# Surrogate-model predictions for materials that may not exist (not simulated directly)

## CsCaSrBr5 in #15
ML-r²SCAN+rVV10 results
cohesive energy with spin-orbit coupling: 3.67 eV/atom

## K4W2O6S2·3H2O in #15
ML-DFT-r2SCAN results
cohesive energy with spin-orbit coupling: 4.51 eV/atom

## La4CoGa2 in #63
ML-DFT-r2SCAN results
cohesive energy with spin-orbit coupling: 4.00 eV/atom

## YMgAg4Al2 in #166
ML-DFT-r2SCAN results
cohesive energy with spin-orbit coupling: 3.33 eV/atom

## SrMnAuP in #129
ML-DFT-r2SCAN results
cohesive energy with spin-orbit coupling: 3.87 eV/atom

## Mo3Nb3Pd2 in #12
ML-DFT-r2SCAN results
cohesive energy with spin-orbit coupling: 5.65 eV/atom

## AuBi2Ge in #166
ML-r²SCAN+rVV10 results
cohesive energy with spin-orbit coupling: 2.85 eV/atom

## WPd9Au2 in #123
ML-DFT-r2SCAN results
cohesive energy with spin-orbit coupling: 4.41 eV/atom

## CaSc4TiTl3Te10 in #2
ML-r²SCAN+rVV10 results
cohesive energy with spin-orbit coupling: 3.84 eV/atom

## MgNiPdSb in F-43m
ML-DFT-r2SCAN results
cohesive energy with spin-orbit coupling: 3.60 eV/atom

## YPt2Ge in #63
ML-DFT-r2SCAN results
cohesive energy with spin-orbit coupling: 5.63 eV/atom

## C12H12F2Br2Pt in #15
ML-r²SCAN+rVV10 results
cohesive energy with spin-orbit coupling: 4.72 eV/atom